ML-r²SCAN predicts that Ba2YHg18 (space group P4/mmm) has an ωp of 4.00 eV.